Machine-learning estimates, not calculations

Compound	Theory	Remark	Ideal work of separation [J m-2]
P63/mmc Pm(0001) on P63/mmc Mo2GaC(10-12)	ML-predicted r2SCAN+rVV10	-	3.33
Cu3Au(110)/Nb3Si2(100) stack	ML-predicted r2SCAN+rVV10	-	3.64
PbBr2(001)/Sc2O2S(0001) stack	ML-predicted r2SCAN+rVV10	-	0.28
Pnma Cr3C2(001) on Pm-3m FeNi3(110)	ML-predicted r2SCAN+rVV10	-	5
P4/mmm MnIr(112) on Pnma SrRuO3(010)	ML-predicted r2SCAN+rVV10	-	3.59
Cmc21 MoP2(010) on P-421c Pd4S(100)	ML-predicted r2SCAN+rVV10	-	3.06
Zr2Se(110)/LaPb3(100) stack	ML-predicted r2SCAN+rVV10	-	2.14
P-31m BaSb2O6(11-20) on R-3m LiRhO2(10-14)	ML-predicted r2SCAN+rVV10	-	2.06
Pm-3m ScPt3(110) on P-421c Pd4Se(100)	ML-predicted r2SCAN+rVV10	-	3.66
P6/mmm YCu5(0001) on P6/mmm LaCu2(0001)	ML-predicted r2SCAN+rVV10	-	3
V3B2(100)/cubic TaN(100) stack	ML-predicted r2SCAN+rVV10	-	4.93
Ta2Ni(211)/Sb2Te(0001) stack	ML-predicted r2SCAN+rVV10	-	2.31
Co2AlSi2(01-11)/Ba2MgWO6(100) stack	ML-predicted r2SCAN+rVV10	this method failed a lab check: work of separation	1.63
NiS(02-21)/PdGa(110) stack	ML-predicted r2SCAN+rVV10	-	1.79
ZnTe(110)/IrAs3(110) stack	ML-predicted r2SCAN+rVV10	-	1.05
Y3Ge4(001)/CaP(10-10) stack	ML-predicted r2SCAN+rVV10	this method failed a lab check: work of separation	1.33